Surrogate-model predictions

Compound & Method & Remark & Result \\
\hline
Pm-3m TbHg(110) on Fd-3m Si(100) & ML-r²SCAN+rVV10 & this method failed a lab check: work of separation & work of separation (WoS) 2.25 J/m² \\
tetragonal Nb$_{4}$O$_{5}$(100)/tetragonal FeNi(101) interface & ML-r²SCAN+rVV10 & - & work of separation (WoS) 3.2 J/m² \\
β-YF3-structured YF$_{3}$(010)/Ir(111) interface & ML-r²SCAN+rVV10 & this method failed a lab check: a work of adhesion's change between two substrates & interfacial cleavage energy 0.43 J/m² \\
Pmmn Ag3Sn(100) on Fm-3m Cu(100) & ML-r²SCAN+rVV10 & - & work of separation (WoS) 2.47 J/m² \\
Fm-3m PbS(110) on R-3m KTbS2(10-14) & ML-r²SCAN+rVV10 & - & work of separation (WoS) 0.51 J/m² \\
tetragonal Gd$_{2}$BiO$_{2}$(001)/tetragonal LaCuOSe(102) interface & ML-r²SCAN+rVV10 & this method failed a lab check: work of separation & work of separation (WoS) 1.64 J/m² \\
F-43m BP(110) on P2/c MgWO4(010) & ML-r²SCAN+rVV10 & - & work of separation (WoS) 0.54 J/m² \\
hexagonal MgB$_{2}$(10$\bar{1}$1)/trigonal La$_{2}$O$_{3}$(01$\bar{1}$1) interface & ML-r²SCAN+rVV10 & this method failed a lab check: work of separation & work of separation (WoS) 1.29 J/m² \\
GaSe(0001) [P$\bar{6}$m2]/orthorhombic Ba$_{2}$ZnAs$_{2}$(110) interface & ML-r²SCAN+rVV10 & - & work of separation (WoS) 0.39 J/m² \\
Pm-3m VRh3(100) on Pmc21 AlGaN2(100) [wurtzite (11-20)] & ML-r²SCAN+rVV10 & this method failed a lab check: work of separation & work of separation (WoS) 3.96 J/m² \\
I4/mmm TiGa3(112) on P-3m1 BaMg2P2(0001) & ML-r²SCAN+rVV10 & this method failed a lab check: work of separation & work of separation (WoS) 1.19 J/m² \\
cubic CoGa(111)/cubic Ni(110) interface & ML-r²SCAN+rVV10 & - & work of separation (WoS) 4.67 J/m² \\
cubic TaN(100)/orthorhombic Cs$_{2}$S$_{3}$(010) interface & ML-r²SCAN+rVV10 & this method failed a lab check: work of separation & work of separation (WoS) 0.64 J/m² \\
antifluorite-structured Na$_{2}$O(111)/Zn(0001) interface & ML-r²SCAN+rVV10 & this method failed a lab check: a work of adhesion's change between two substrates & interfacial cleavage energy 0.64 J/m² \\
ζ-Fe2N-structured W$_{2}$C(111)/Cd(0001) interface & ML-r²SCAN+rVV10 & this method has passed no lab check, and failed one on pairs that react & interfacial cleavage energy 2.24 J/m² \\
rock salt-structured BaO(110)/Fe(110) interface & ML-r²SCAN+rVV10 & this method failed a lab check: a work of adhesion's change between two substrates & interfacial cleavage energy 1.27 J/m² \\
hexagonal LiO(10$\bar{1}$2)/cubic MgSe$_{2}$(100) interface & ML-r²SCAN+rVV10 & - & work of separation (WoS) 1.19 J/m² \\
cubic OsSi(110)/cubic NaCl(100) interface & ML-r²SCAN+rVV10 & - & work of separation (WoS) 0.36 J/m² \\
Cmme Pb2OClF(010) on R-3m LiCoO2(10-14) & ML-r²SCAN+rVV10 & - & work of separation (WoS) 0.53 J/m² \\
orthorhombic SrZrO$_{3}$(010)/cubic BaS(100) interface & ML-r²SCAN+rVV10 & - & work of separation (WoS) 0.72 J/m² \\
tetragonal AgGaTe$_{2}$(110)/cubic GaSb(110) interface & ML-r²SCAN+rVV10 & - & work of separation (WoS) 1.04 J/m² \\
tetragonal ZrAl$_{3}$(001)/rhombohedral NaYS$_{2}$(0001) interface & ML-r²SCAN+rVV10 & this method failed a lab check: work of separation & work of separation (WoS) 0.29 J/m² \\
Im-3m V(110) on P63mc CdS(0001)B & ML-r²SCAN+rVV10 & this method failed a lab check: work of separation & work of separation (WoS) 3.14 J/m² \\
Cmcm BaZnOS(110) on C2/m CuNbO3(110) & ML-r²SCAN+rVV10 & - & work of separation (WoS) 1.33 J/m² \\
Ti-terminated 211 MAX-structured Ti$_{2}$SnC(0001)/Ca(001) interface & ML-r²SCAN+rVV10 & this method has passed no lab check, and failed one on pairs that react & interfacial cleavage energy 1.98 J/m² \\
P-62m Pt2Ge(10-10) on Pm-3m TmIn3(110) & ML-r²SCAN+rVV10 & - & work of separation (WoS) 3.04 J/m² \\
Pm-3m SrHg(100) on Fd-3m Si(100) & ML-r²SCAN+rVV10 & this method failed a lab check: work of separation & work of separation (WoS) 3.02 J/m² \\
monoclinic NbSb$_{2}$(001)/orthorhombic BaPbO$_{3}$(121) interface & ML-r²SCAN+rVV10 & this method failed a lab check: work of separation & work of separation (WoS) 4.16 J/m² \\
cubic SmRh(110)/hexagonal NdGa$_{2}$(0001) interface & ML-r²SCAN+rVV10 & - & work of separation (WoS) 2.61 J/m² \\
hexagonal Ru$_{2}$B$_{3}$(10$\bar{1}$2)/orthorhombic Mo$_{2}$C(101) interface & ML-r²SCAN+rVV10 & - & work of separation (WoS) 4.75 J/m² \\
Fm-3m K2Pt(111) on P21/m ZrSe3(001) & ML-r²SCAN+rVV10 & - & work of separation (WoS) 0.4 J/m² \\
cubic HoHg(100)/tetragonal SrZnF$_{4}$(001) interface & ML-r²SCAN+rVV10 & this method failed a lab check: work of separation & work of separation (WoS) 2.4 J/m² \\